Machine-learning estimates, not calculations

| formula | method | remark | work of separation [J/m²] |
|---|---|---|---|
| Pb(001) on SiO2(0001) (quartz structure) | ML-r2SCAN+rVV10 | this method failed a lab check: a work of adhesion's change between two substrates | 0.27 |